Rough figures, taken from calculations and perturbed at random.

According to approximate r²SCAN, the segregation energy E_seg from the AlN interior for the AlN/GaN(0001) heterojunction with an interfacial P_N defect (0.71×10¹⁴ per cm²) equals -1.38 eV.
The approximate r²SCAN+rVV10 with HSE06 band edges number for the CBO (WSe2 − TiNBr) of WSe2 on TiNBr (remark: unreliable, as it has next to no gap) is about 1.91 eV.
The short answer is that the approximate HSE trap level E_t − E_v (0/2−) for Si on Zr's site next to Si on Zr's site in monoclinic ZrO2 (P21/c) (remark: some electrons of Si_Zr–Si_Zr(-2) may be the host's own) is 4.64 eV.
If approximate r²SCAN is used for a solid solution of selenium in gold at a temperature of 850 K, the resulting segregation energy at the most favourable site is about -0.34 eV.
Turning to Sc on Si's site next to interstitial C in 4H-SiC (P63mc), the approximate r²SCAN trap level E_t − E_v (0/−) amounts to about 1.8 eV.
Method: approximate r²SCAN; property: highest TS energy among impurity hops; structure: Cr migration by the vacancy mechanism in Pt (Fm-3m, fcc, on Pt's site, paired with a vacancy of Pt) (remark: In r2SCAN the guest polarises the host, so that the supercell has 14 Bohr magnetons at the lowest form, and 8 at the saddle); value: about 1.1 eV.
The predicted pair binding energy (isolated defects minus complex) for (As_N–Ca_Ga)^0 formed from As_N^0 + Ca_Ga^0 for a complex of a substitutional arsenic impurity at the nitrogen site and a substitutional calcium impurity at the gallium site (AsN–CaGa) in α-gallium(III) nitride (remark: As_N–Ca_Ga can rearrange into a lower defect), using approximate r²SCAN, is about 0.14 eV.
Checked the approximate r²SCAN highest TS energy among impurity hops for the zinc–vacancy pair moving on the lanthanum sublattice in hexagonal lanthana (P-3m1, no. 164, charge state -4) (remark: The guest and the vacancy have formal charges of one sign, so they may repel, and be kept together only by the definition) and got 0.69 eV.
When lithium hopping between interstitial positions in ordered ferroelectric Hf0.5Zr0.5O2 (Pc, no. 7, charge state +1) is treated with approximate r²SCAN, the upper bound for the barrier height of long-range 3-D migration is about 2.87 eV.
System: Be on Si's site next to interstitial F in 4H-SiC (P63mc) (remark: Be_Si–F_i can rearrange into a lower defect); functional: approximate HSE; pair binding energy (isolated defects minus complex) for neutral pair from neutral constituents: 4.28 eV.
Approximate HSE06+SOC VBO (AlSb − In0.25Ga0.75As0.375Sb0.625) for the AlSb/In0.25Ga0.75As0.375Sb0.625 interface, strained to Al0.3125Ga0.6875Sb (001): -0.35 eV.
Evaluating the metastable trap depth E_c − E_t (5+/4+) for a complex of a substitutional beryllium impurity at the gallium site and a substitutional nitrogen impurity at the oxygen site (BeGa–NO) in β-gallium(III) oxide (C2/m, no. 12) (remark: Be_Ga–N_O(+4) has rearranged away from the named sites; Be_Ga–N_O(+4) may not be converged; the host may rearrange around Be_Ga–N_O(+4)) with approximate HSE gives 3.8 eV.
Method: approximate HSE; property: pair binding energy (isolated defects minus complex) for neutral pair from neutral constituents; structure: a complex of a substitutional gallium impurity at the zinc site and a substitutional sodium impurity at the zinc site (GaZn–NaZn) in wurtzite zinc(II) oxide (remark: a level of Na_Zn may be missing); value: about 2.79 eV.
The predicted CBO (LaOI − In2Se3-tet) for LaOI on In2Se3-tet, using approximate r²SCAN+rVV10 with HSE06 band edges, is 1.59 eV.
Entry for B migration by the vacancy mechanism in Ge (Fd-3m, diamond-cubic, on Ge's site, paired with a vacancy of Ge, charge -2, unpaired electrons: 1) (remark: The search reached its limit of time before it had tried every likely hop, so a lower path is likelier than usual; At the lowest form or the saddle a carrier is only weakly bound, and spreads over much of the supercell): approximate HSE E_m (3D) = about 2.00 eV.
In the case of SrIn2P2(10-10) [P6_3/mmc] on a KDyS2(10-14) [R-3m] substrate (remark: 4f levels left out), the CBO (SrIn2P2 − KDyS2) from approximate r²SCAN+rVV10 with HSE06 band edges is about 0.5 eV.
Approximate r²SCAN puts the upper bound for the barrier height of long-range 3-D migration for manganese hopping between interstitial positions in rhombohedral yttrium oxyfluoride (R-3m, no. 166, charge state +2, unpaired electrons: 5) (remark: In r2SCAN the search met a form with two or more host atoms on other elements' sites, 2.6 eV under the path's top) at 3.38 eV.
Method: approximate HSE; property: migration energy in the (1 0 0) plane; structure: copper hopping between interstitial positions in monoclinic hafnia (P2_1/c, no. 14, charge state +1); value: 2.0 eV.
